Machine-learning estimates, not calculations

Crystal, Method, Remark, Work of separation per unit area [J/m^2]
hexagonal WN(10-10) on an orthorhombic Ru4Si3(001) substrate, ML-predicted r²SCAN+rVV10, -, 1.8
hexagonal Pt2B(10-10) on an orthorhombic MoO3(100) substrate, ML-predicted r²SCAN+rVV10, this method failed a lab check: work of separation, 1.61
cubic CsPbCl3(100) on a tetragonal Th2N2Te(102) substrate, ML-predicted r²SCAN+rVV10, -, 0.88
tetragonal RbAgO(110) on a fergusonite GdNbO4(010) substrate, ML-predicted r²SCAN+rVV10, -, 0.48
tetragonal YSi2(001) on an orthorhombic SrZrO3(010) substrate, ML-predicted r²SCAN+rVV10, this method failed a lab check: work of separation, 1.35
Pm-3m RbCaF3(110) on P42/nmc ZrO2(100), ML-predicted r²SCAN+rVV10, -, 1.53
hexagonal Mg(10-11) on a cubic SrTiO3(110) substrate, ML-predicted r²SCAN+rVV10, this method failed a lab check: work of separation, 1.18
InSe(0001) (P-6m2) on an orthorhombic TlI(111) substrate, ML-predicted r²SCAN+rVV10, -, 0.22
AlB2-type ThNi2(0001) on an α-Ti3AlC2(0001) substrate, ML-predicted r²SCAN+rVV10, -, 4.75
Pm-3n V3Sb(110) on I4/mcm Mo5Ge3(110), ML-predicted r²SCAN+rVV10, -, 5.34
tetragonal HfSiS(001) on a tetragonal BaTe2(101) substrate, ML-predicted r²SCAN+rVV10, this method failed a lab check: work of separation, 0.38
I41/amd MoB(001) on P41212 TeO2(101), ML-predicted r²SCAN+rVV10, this method failed a lab check: work of separation, 1.2